Surrogate-model predictions

m-hafnia, defect pair of zirconium at the hafnium position and vanadium in an interstitial position | ML-predicted HSE06 (remark: shallow levels aren't counted) | transition level above valence band (-1/-2) 5.45 eV